ML estimates for materials that may not exist (not simulated directly).

We ran ML-PBEsol on a (11$\bar{2}$3) slab of Li-Ca-Zn-Al compound LiCaZnAl (R$\bar{3}$m, no. 166) and found that its electron work function is 3.1 eV.